Machine-learning estimates, not calculations

## polar orthorhombic HfO$_2$ (Pca2$_1$), Li$_{\mathrm{Hf}}$–Y$_{\mathrm{Hf}}$
ML-HSE06 results
remark: shallow levels aren't counted
(−1/−2) CTL above the VBM: 1.44 eV